Estimated by a model fitted to DFT

Task: estimate the estimated HSE06 result for substitutional Zr on the Hf sublattice beside La on the Zr site in HfZrO4 (Pc) (an ordered alloy).
Answer: complex binding energy, La_Zr(-1) + Zr_Hf(0) → La_Zr–Zr_Hf(-1) 0.06 eV

Task: estimate the ML-HSE06 result for a nearest-neighbor pair of Ga replacing an In atom and Ca replacing an In atom in bixbyite In2O3 (Ia-3).
Answer: fixed-charge binding energy for Ca_In(0) + Ga_In(0) → Ca_In–Ga_In(0) 0.36 eV

Task: estimate the ML-estimated HSE06 result for a nearest-neighbor pair of a selenium atom occupying a nitrogen site and a Sc_Si substitution in β-Si3N4.
Answer: pair binding energy (Sc_Si(-1) + Se_N(-1) → Sc_Si–Se_N(-2)) -0.28 eV

Q: What does ML-estimated HSE06 give for Ge on the C sublattice directly beside the Mn interstitial in 4H-SiC (P63mc)?
A: The energy gain upon Ge_C(0) + Mn_i(0) → Ge_C–Mn_i(0) is 0.17 eV.

Q: What does estimated HSE06 give for As substituting for Hf next to As in place of one O atom in o-HfO2 (Pca21)?
A: The complex binding energy for total charge +4 is 1.18 eV.

Task: estimate the ML-predicted HSE06 result for the Sn_Al-Ni_i pair in α-Al2O3.
Answer: binding energy (positive if they attract) (Sn_Al(-1) + Ni_i(-1) → Sn_Al–Ni_i(-2)) 0.85 eV

Task: estimate the ML-estimated HSE06 result for F on the O site paired with substitutional In on the Zr sublattice in monoclinic ZrO2.
Answer: complex binding energy for total charge 0 0.48 eV

Q: What does estimated HSE06 give for the first-neighbour pair formed by the Be_i defect and one Nb atom in place of a host Zn atom in wurtzite ZnO (P63mc)?
A: The binding energy (positive if they attract) (Nb_Zn(+1) + Be_i(+2) + e⁻ → Nb_Zn–Be_i(+2)) is -0.55 eV.

Task: estimate the estimated HSE06 result for Bi at a Si site next to Mg in place of one Si atom in silicon.
Answer: binding energy for E_F pinned at mid-gap 1.27 eV

Q: What does ML-estimated HSE06 give for a nearest-neighbor pair of Re on the Ga site and Cl on the N site in wurtzite GaN (P63mc)?
A: The equilibrium binding energy at the valence band's top is -2.61 eV.

Q: What does surrogate HSE06 give for bromine on the nitrogen site next to a zirconium atom occupying a boron site in h-BN (P63/mmc)?
A: The charge-neutral pair binding energy is 1.75 eV.

Q: What does ML-estimated HSE06 give for the nearest-neighbour pair of a single C interstitial and an interstitial Cr atom in C (Fd-3m)?
A: The binding energy at E_F = the conduction band's bottom is 5.02 eV.

Q: What does ML-HSE06 give for Mn substituting for Al paired with substitutional Re on the Al sublattice in wurtzite AlN?
A: The fixed-charge binding energy (q = +1) is 1.1 eV.

Q: What does surrogate HSE06 give for a complex of Si substituting for O and a V_O vacancy in wurtzite BeO?
A: The binding energy for Si_O(0) + v_O(+2) → Si_O–v_O(+2) is 1.87 eV.

Task: estimate the surrogate HSE06 result for Zn on Hf's site next to interstitial Cl in hafnon, HfSiO4.
Answer: energy lowering upon pairing, Zn_Hf(0) + Cl_i(+2) → Zn_Hf–Cl_i(+2) 1.72 eV

Q: What does estimated HSE06 give for the nearest-neighbour pair of the F-on-As substitution and Zn occupying one Ga site in cubic GaAs?
A: The binding energy of the neutral pair is 1.52 eV.

Q: What does surrogate HSE06 give for Te on O's site next to interstitial Cu in α-quartz SiO2?
A: The binding energy of the complex formed via Te_O(+1) + Cu_i(+1) → Te_O–Cu_i(+2) is 0.16 eV.

Task: estimate the surrogate HSE06 result for a Cu_i interstitial beside indium replacing a germanium atom in SiGe, ordered as zinc blende (the real alloy is random).
Answer: binding energy evaluated at the valence band's top 0.51 eV

Q: What does estimated HSE06 give for Fe substituting for Sn in the first coordination shell of interstitial Co in rutile SnO2?
A: The binding energy (attraction positive) for Fe_Sn(0) + Co_i(+2) → Fe_Sn–Co_i(+2) is 0.39 eV.

Q: What does surrogate HSE06 give for the first-neighbour pair formed by K at a site normally held by Zn and substitutional C on the S site in zinc-blende ZnS?
A: The binding energy (positive if they attract) (Fermi level at mid-gap) is 0.35 eV.

Task: estimate the surrogate HSE06 result for F on O's site next to Ta on Ti's site in rutile TiO2 (P42/mnm).
Answer: binding energy with pair and constituents neutral -0.04 eV

Task: estimate the ML-predicted HSE06 result for C on Sn's site next to a vacancy of O in romarchite (SnO).
Answer: stabilization energy of the pair in C_Sn(0) + v_O(+1) → C_Sn–v_O(+1) 0.83 eV

Task: estimate the surrogate HSE06 result for the Si_Mo-Ta_Mo complex in 2H-MoS2 (P63/mmc).
Answer: energy gain upon Si_Mo(0) + Ta_Mo(-1) → Si_Mo–Ta_Mo(-1) 0.02 eV

Task: estimate the ML-estimated HSE06 result for the nearest-neighbour configuration of a single Zn atom replacing Mg and one H atom in an interstitial position in rock-salt MgO.
Answer: binding energy of the +2 complex -0.17 eV